# Machine-learning estimates for materials that may not exist (not calculations)

With ML-DFT (r2SCAN), we obtain for the (211) surface of HgCa12O13 (space group I4/m, #87) an ionization potential of 3.8 eV.
With ML-r2SCAN+rVV10, we obtain for the (0001) surface of AlSiSe3 (space group R-3, #148) an ionization potential of 6.2 eV.
Calculations on the (011) surface of Fe4Ga2O9 (space group C2, #5) with ML-DFT (r2SCAN) yield an ionization potential of 6.1 eV.
With ML-r2SCAN+rVV10, we obtain for the (010) surface of InCd2LiTe4 (space group Pmn21, #31) an ionization potential of 5.6 eV.
With ML-r2SCAN+rVV10, we obtain for the (102) surface of MgLi2Se2 (space group P42/nmc, #137) an ionization potential of 5.5 eV.
Calculations on the (0001) surface of BiSeI (bismuth selenoiodide) (space group R-3m, #166) with ML-r2SCAN+rVV10 yield an ionization potential of 6.2 eV.
Calculations on the (01-12) surface of Zn3BeS4 (space group R3m) with ML-DFT (r2SCAN) yield an ionization potential of 6.3 eV.
Calculations on the (0001) surface of Sn4MgTe5 (space group R-3m, #166) with ML-DFT (r2SCAN) yield an ionization potential of 4.2 eV.
Calculations on the (100) surface of GaScCaS4 (space group Imma, #74) with ML-r2SCAN+rVV10 yield an ionization potential of 6.0 eV.
Calculations on the (110) surface of ordered Hg0.75Cd0.25Te (space group I-42m, #121) with ML-DFT (r2SCAN) yield an ionization potential of 5.2 eV.
With ML-DFT (r2SCAN), we obtain for the (101) surface of Cu2ThRaS4 (space group Cmcm, #63) an ionization potential of 4.4 eV.
Calculations on the (101) surface of VCeO4F (space group Pnma, #62) with ML-r2SCAN+U yield an ionization potential of 8.1 eV.